an ML model of a dielectric-dependent hybrid with spin–orbit coupling predicts that the BaGeO3/SrZr0.75Sn0.25O3 interface, coherently strained to (001)-oriented CaZrO3 (remark: this method failed a lab check) has an electron barrier from BaGeO3 into SrZr0.75Sn0.25O3 of 3.86 eV.

ML-r²SCAN gives Al5Rh6Sb4Zr3 (space group P-6m2, #187) a plasma frequency of 2.77 eV.

ML-r²SCAN predicts that KHf4Ti6As8Te4 (space group P4/mmm) has a ΔH_f of -1.07 eV/atom.

ML-r²SCAN+rVV10 gives LaCu2(10-10) [P6/mmm] grown on Sr2GeSe4(010) [Ama2], fit 3 (remark: this method failed a lab check) a work of separation of 1.67 J m⁻².

ML-r²SCAN predicts that a-Ta2O5-Na2O (molar ratio 56:44) (remark: a learned potential made the glass) has an ε_s of 13.8.

ML-HSE06 gives Al3BO6 (space group P6_3/m, #176) an estimated band gap of 6.65 eV.

ML-r²SCAN predicts that the (110) surface of SiB2O5 (space group Cmc21) has a surface energy γ of 0.59 J m⁻².

ML-r²SCAN gives MgP2Zr6 (space group P-62m, #189) a plasma frequency of 2.39 eV.

ML-r²SCAN predicts that the (110) surface plane of calcium metaphosphate (space group Pbcn, #60) has a surface energy γ of 0.61 J m⁻².

ML-r²SCAN with HSE06 band edges predicts that an O-site vacancy (VO) in Ag2O2SeTeY2 (space group P4mm, #99) (in the growth that favours it most) (remark: further charges may be stable) has a formation energy for E_F in the middle of the band gap of 2.51 eV.

ML-HSE06 predicts that the (210) surface plane of CN (space group Fm-3m, #225) (from the bulk band edges) has a VBM depth below vacuum of 7.86 eV.

ML-r²SCAN+rVV10 predicts that P-62m Pd2Si(11-21) on I4/m Nb5Se4(110) (remark: this method failed a lab check) has a work of separation of 1.43 J m⁻².

ML-HSE06 with spin–orbit coupling gives the AlGaAs (56.25% Al)/SiGe (25% Ge) interface, coherently strained to (001)-oriented In0.25Al0.75As (remark: this method failed a lab check) a hole barrier from Al0.5625Ga0.4375As into Si0.75Ge0.25 of -0.39 eV.

ML-r²SCAN+rVV10 gives a-ZrO2-BaO (molar ratio 70:30) (remark: a learned potential made the glass) a formation energy of -3.57 eV/atom.

ML-r²SCAN+rVV10 predicts that Au(111)/WSSe monolayer (Se side down) has a work per unit area to rigidly separate the interface of 0.60 J m⁻².

ML-PBEsol+U gives γ-copper(II) pyrovanadate a high-frequency dielectric constant ε_∞ of 5.48.